{"compound": "crystalline Ta₃AlC₄ deposited on HfSiO₄", "method": "ML-r²SCAN", "remark": "a learned potential made the glass; this method failed a lab check", "EWF [eV]": 4.24}
{"compound": "hexagonal rhenium iron sulfide (ReFeS)", "space_group": "P6/mmm", "method": "ML-r2SCAN+rVV10", "bulk modulus K [GPa]": 125}
{"compound": "Si:H glass (49 at.% H, density 2.048 g/cm³)", "method": "ML-r2SCAN+rVV10", "remark": "a learned potential made the glass", "Young's modulus [GPa]": 72}
{"compound": "tetragonal intermetallic Mg₈CuAg₂", "space_group": "I4/m", "method": "ML-r²SCAN", "estimated band gap [eV]": 0.00}
{"compound": "trigonal magnesium beryllium phosphide (MgBe₂P₂)", "space_group": "P3̄m1", "method": "ML-r²SCAN", "remark": "without LO-TO splitting", "highest phonon wavenumber at q = 0 (without LO–TO splitting) [cm⁻¹]": 525}
{"compound": "monoclinic silver cadmium sulfide (Ag₂CdS₂)", "space_group": "P2₁/c", "method": "ML-r²SCAN", "direction-averaged phonon thermal conductivity of the isotopically pure crystal at 300 K from the Boltzmann transport equation with r2SCAN [W m⁻¹ K⁻¹]": 0.45}
{"compound": "Bi-Zr-O glass (cation ratio Bi:Zr = 86:14)", "method": "ML-r²SCAN", "remark": "a learned potential made the glass", "static dielectric constant ε_0": 25.8}
{"compound": "CuBi3Se5", "space_group": "R-3", "method": "ML-r²SCAN", "static dielectric constant ε_0": 73}
{"compound": "trigonal molybdenum palladium phosphide (MoPdP₈)", "space_group": "P3̄1c", "system": "neutral Mo vacancy (V_Mo), molybdenum chemical potential at its upper limit", "method": "ML-r²SCAN", "formation enthalpy [eV]": 3.14}
{"compound": "(In₀.₅₂Y₀.₄₈)₂O₃ glass", "method": "ML-r2SCAN+rVV10", "remark": "a learned potential made the glass", "Young's modulus [GPa]": 109}
{"compound": "rhombohedral potassium magnesium hydride (K₃Mg₂H₇)", "space_group": "R3̄", "system": "(0001) surface plane", "method": "ML-r²SCAN", "IP [eV]": 3.48}
{"compound": "RuAl(100) [Pm3̄m]/CuAlSe₂(101) [I4̄2d]", "method": "ML-r2SCAN+rVV10 with HSE06 band edges", "remark": "this method failed a lab check", "n-type Schottky barrier [eV]": 1.24}
{"compound": "triclinic ordered Ga₂Te₂.₅Se₂S₁.₅As", "space_group": "P1̄", "system": "temperature: 300", "method": "ML-r2SCAN+rVV10", "direction-averaged phonon thermal conductivity of the isotopically pure crystal at 300 K from the Boltzmann transport equation with r2SCAN [W m⁻¹ K⁻¹]": 1.47}
{"compound": "H-P-Si glass (34 at.% P and 26 at.% Si, balance H, density 1.772 g/cm³)", "method": "ML-r2SCAN+rVV10", "remark": "a learned potential made the glass", "Young's modulus [GPa]": 34.1}
{"compound": "Si₃₃.₃Ti₅.₄O₂₈.₈N₃₂.₅ glass", "method": "ML-r²SCAN", "remark": "a learned potential made the glass", "static dielectric constant ε_0": 8.1}
{"compound": "Se-Ge-Si glass (20 at.% Ge and 16 at.% Si, balance Se)", "method": "ML-r2SCAN with HSE06's shift", "remark": "a learned potential made the glass; this method failed a lab check", "estimated Tauc gap [eV]": 1.73}
{"compound": "Ta₂N(101̄0) [P3̄1m]/BaSi₂O₅(100) [Pnma]", "method": "ML-r2SCAN+rVV10 with HSE06 band edges", "remark": "this method failed a lab check", "n-type Schottky barrier [eV]": 0.91}
{"compound": "hexagonal Al₃Mo₂Ge₃C", "space_group": "P6₃/mcm", "system": "(101̄0) surface plane", "method": "ML-r²SCAN", "surface energy σ [J/m²]": 1.44}
{"compound": "junction between PbSnO₃ and LaY₀.₂₅Lu₀.₇₅O₃ (substrate: LaInO₃(001))", "method": "an ML model of a dielectric-dependent hybrid with spin–orbit coupling", "remark": "this method failed a lab check", "hole barrier from the first layer into the second layer [eV]": 0.13}
{"compound": "Se2PTe", "space_group": "R-3m", "method": "ML-r2SCAN+rVV10", "estimated band gap [eV]": 0.00}
{"compound": "InPO₄(011) [Cmcm]/MgBr₂(0001) [P3̄m1] interface, lattice match 2", "method": "ML-r2SCAN+rVV10", "remark": "this method failed a lab check", "ideal work of separation (W_sep) [J/m²]": 0.21}
{"compound": "film of PtSn on 4H-SiC(0001̄)", "method": "ML-r2SCAN with HSE06 band edges", "remark": "this method failed a lab check", "n-type Schottky barrier [eV]": 1.18}
{"compound": "tetragonal strontium magnesium zinc oxide (SrMgZn₂O₄)", "space_group": "I4̄2m", "method": "ML-r²SCAN", "estimated band gap [eV]": 2.27}
{"compound": "rhombohedral rubidium potassium cadmium antimonide (Rb₂K₂CdSb₂)", "space_group": "R3̄m", "method": "ML-r2SCAN+rVV10", "formation energy [eV per atom]": -0.52}